# Machine-learning estimates for possibly hypothetical materials (not calculations)

Q: What does ML-r2SCAN+rVV10 with HSE06 band edges give for Pt on Ba's site in Ba2OTe (space group P4/nmm) (in the growth that favours it most) (remark: further charges may be stable)?
A: The formation energy with the Fermi level at midgap is 2.5 eV.

Task: estimate the ML-r2SCAN with HSE06 band edges result for bromine at the oxygen position in Al<sub>11</sub>Cu<sub>2</sub>PbO<sub>21</sub> (space group P2<sub>1</sub>, no. 4) (at the defect's most favorable μ limit) (remark: further charges may be stable).
Answer: formation energy with the Fermi level at midgap 3.0 eV

Task: estimate the ML-r2SCAN with HSE06 band edges result for a native bromine interstitial in C<sub>10</sub>H<sub>11</sub>BrO<sub>3</sub> (space group Cc, no. 9) (at the defect's most favorable μ limit) (remark: further charges may be stable).
Answer: formation energy with the Fermi level at midgap 2.4 eV

Task: estimate the ML-r2SCAN+rVV10 with HSE06 band edges result for phosphorus at the sulfur position in ordered Cd<sub>0.5</sub>Mg<sub>0.5</sub>S (space group P-4m2, no. 115) (at the defect's most favorable μ limit) (remark: further charges may be stable).
Answer: formation energy with the Fermi level at midgap 1.6 eV

Q: What does an ML model of the study of a defect (r2SCAN, against HSE06's band edges) give for nitrogen at the oxygen position in LiTl<sub>3</sub>UO<sub>5</sub> (space group Cm, no. 8) (remark: further charges may be stable)?
A: The defect formation energy for a midgap Fermi level, minimized over the allowed atomic chemical potentials is 3.2 eV.

Q: What does an ML model of the study of a defect (r2SCAN+rVV10, against HSE06's band edges, with one trapped carrier's self-interaction removed) give for sulfur at the selenium position in AgCd<sub>2</sub>AlSe<sub>4</sub> (space group I-42m, no. 121) (remark: further charges may be stable)?
A: The defect formation energy for a midgap Fermi level, minimized over the allowed atomic chemical potentials is 0.2 eV.

Task: estimate the ML model of the study of a defect (r2SCAN, against HSE06's band edges) result for interstitial H in CuGaOS (space group P21/c) (remark: further charges may be stable).
Answer: defect formation energy for a midgap Fermi level, minimized over the allowed atomic chemical potentials 1.4 eV

Q: What does ML-r2SCAN with HSE06 band edges give for Mo vacancy in PtAu2MoO6 (space group P21/m) (in the growth that favours it most) (remark: further charges may be stable)?
A: The formation energy with the Fermi level at midgap is 4.1 eV.

Q: What does ML-r2SCAN+rVV10 with HSE06 band edges give for a bismuth antisite on the sulfur site in Bi<sub>2</sub>OS<sub>2</sub> (space group P-1, no. 2) (at the defect's most favorable μ limit) (remark: further charges may be stable)?
A: The formation energy with the Fermi level at midgap is 1.0 eV.

Q: What does ML-r2SCAN with HSE06 band edges give for magnesium at the copper position in Cu<sub>6</sub>Zn<sub>3</sub>As<sub>4</sub>S<sub>12</sub> (space group R3, no. 146) (at the defect's most favorable μ limit) (remark: further charges may be stable)?
A: The formation energy with the Fermi level at midgap is 1.0 eV.

Q: What does ML-r2SCAN with HSE06 band edges give for nitrogen at the oxygen position in Mn<sub>3</sub>PO<sub>4</sub> (space group P6<sub>3</sub>, no. 173) (at the defect's most favorable μ limit) (remark: further charges may be stable)?
A: The formation energy with the Fermi level at midgap is 0.6 eV.

Task: estimate the ML-r2SCAN with HSE06 band edges result for chlorine at the oxygen position in Ba<sub>2</sub>GeO<sub>4</sub> (space group Fddd, no. 70) (at the defect's most favorable μ limit) (remark: further charges may be stable).
Answer: formation energy with the Fermi level at midgap 1.7 eV

Task: estimate the ML model of the study of a defect (r2SCAN, against HSE06's band edges) result for interstitial F in Cd2Nb2O7 (space group Fd-3m) (remark: further charges may be stable).
Answer: defect formation energy for a midgap Fermi level, minimized over the allowed atomic chemical potentials 1.5 eV

Task: estimate the ML-r2SCAN with HSE06 band edges result for antimony at the bismuth position in Hf<sub>2</sub>RuPdBi<sub>2</sub> (space group I-42d, no. 122) (at the defect's most favorable μ limit) (remark: further charges may be stable).
Answer: formation energy with the Fermi level at midgap 0.1 eV

Q: What does an ML model of the study of a defect (r2SCAN, against HSE06's band edges, with one trapped carrier's self-interaction removed) give for phosphorus at an interstitial site in Zn<sub>2</sub>TaN<sub>3</sub> (space group Cmc2<sub>1</sub>, no. 36) (remark: further charges may be stable)?
A: The defect formation energy for a midgap Fermi level, minimized over the allowed atomic chemical potentials is 4.5 eV.

Task: estimate the ML-r2SCAN with HSE06 band edges result for zinc at the copper position in Cu<sub>2</sub>GaBS<sub>4</sub> (space group I-4, no. 82) (at the defect's most favorable μ limit) (remark: further charges may be stable).
Answer: formation energy with the Fermi level at midgap 1.3 eV

Task: estimate the ML-r2SCAN+rVV10 with HSE06 band edges result for Si on W's site in K2WS4 (space group I-42m) (in the growth that favours it most) (remark: further charges may be stable).
Answer: formation energy with the Fermi level at midgap 1.4 eV

Q: What does ML-r2SCAN with HSE06 band edges give for rhodium at the phosphorus position in RuP<sub>3</sub> (space group P-1, no. 2) (at the defect's most favorable μ limit) (remark: further charges may be stable)?
A: The formation energy with the Fermi level at midgap is 2.5 eV.

Q: What does ML-r2SCAN with HSE06 band edges give for P on Te's site in NpHfN2Te (space group P21/m) (in the growth that favours it most) (remark: further charges may be stable)?
A: The formation energy with the Fermi level at midgap is 0.9 eV.

Q: What does ML-r2SCAN with HSE06 band edges give for bismuth at the copper position in Cu<sub>3</sub>VS<sub>4</sub> (space group P-43m, no. 215) (at the defect's most favorable μ limit) (remark: further charges may be stable)?
A: The formation energy with the Fermi level at midgap is 2.1 eV.

Task: estimate the ML model of the study of a defect (r2SCAN+rVV10, against HSE06's band edges) result for Pd on S's site in Tl2YAcS4 (space group P2/m) (remark: further charges may be stable).
Answer: defect formation energy for a midgap Fermi level, minimized over the allowed atomic chemical potentials 2.2 eV

Task: estimate the ML-r2SCAN with HSE06 band edges result for titanium at the tungsten position in Sr<sub>3</sub>WN<sub>4</sub> (space group Pmn2<sub>1</sub>, no. 31) (at the defect's most favorable μ limit) (remark: further charges may be stable).
Answer: formation energy with the Fermi level at midgap 2.2 eV

Q: What does ML-r2SCAN+rVV10 with HSE06 band edges give for hydrogen at an interstitial site in ordered Cd<sub>0.5</sub>Zn<sub>0.5</sub>Se (space group Pmn2<sub>1</sub>, no. 31) (at the defect's most favorable μ limit) (remark: further charges may be stable)?
A: The formation energy with the Fermi level at midgap is 1.7 eV.

Task: estimate the ML-r2SCAN+rVV10 with HSE06 band edges result for chlorine at the sulfur position in NiPS<sub>3</sub> (space group C2/m, no. 12) (at the defect's most favorable μ limit) (remark: further charges may be stable).
Answer: formation energy with the Fermi level at midgap 1.4 eV

Task: estimate the ML-r2SCAN+rVV10 with HSE06 band edges result for the silicon vacancy in Ba<sub>2</sub>SiSe<sub>4</sub> (space group P2<sub>1</sub>/m, no. 11) (at the defect's most favorable μ limit) (remark: further charges may be stable).
Answer: formation energy with the Fermi level at midgap 1.0 eV

Task: estimate the ML-r2SCAN with HSE06 band edges result for interstitial O in GaBO3 (space group P21) (in the growth that favours it most) (remark: further charges may be stable).
Answer: formation energy with the Fermi level at midgap 3.2 eV

Q: What does ML-r2SCAN with HSE06 band edges give for a native titanium interstitial in BaSrTi<sub>5</sub>O<sub>12</sub> (space group Pnnn, no. 48) (at the defect's most favorable μ limit) (remark: further charges may be stable)?
A: The formation energy with the Fermi level at midgap is -2.7 eV.

Q: What does ML-r2SCAN with HSE06 band edges give for a native zinc interstitial in ZnBe<sub>7</sub>O<sub>8</sub> (space group P3m1, no. 156) (at the defect's most favorable μ limit) (remark: further charges may be stable)?
A: The formation energy with the Fermi level at midgap is 6.0 eV.

Q: What does an ML model of the study of a defect (r2SCAN, against HSE06's band edges) give for manganese at the magnesium position in BaMg<sub>2</sub>O<sub>3</sub> (space group Immm, no. 71) (remark: further charges may be stable)?
A: The defect formation energy for a midgap Fermi level, minimized over the allowed atomic chemical potentials is -0.1 eV.

Q: What does ML-r2SCAN with HSE06 band edges give for iron at the gallium position in BaGa<sub>2</sub>O<sub>4</sub> (space group P4<sub>1</sub>22, no. 91) (at the defect's most favorable μ limit) (remark: further charges may be stable)?
A: The formation energy with the Fermi level at midgap is 0.2 eV.

Q: What does ML-r2SCAN+rVV10 with HSE06 band edges give for gadolinium at the magnesium position in ordered Mg<sub>0.5</sub>Hg<sub>0.5</sub>Se (space group P-4m2, no. 115) (at the defect's most favorable μ limit) (remark: further charges may be stable)?
A: The formation energy with the Fermi level at midgap is 0.4 eV.

Task: estimate the ML model of the study of a defect (r2SCAN, against HSE06's band edges) result for oxygen at an interstitial site in ordered CdSe<sub>0.75</sub>S<sub>0.25</sub> (space group Pmn2<sub>1</sub>, no. 31) (remark: further charges may be stable).
Answer: defect formation energy for a midgap Fermi level, minimized over the allowed atomic chemical potentials 1.9 eV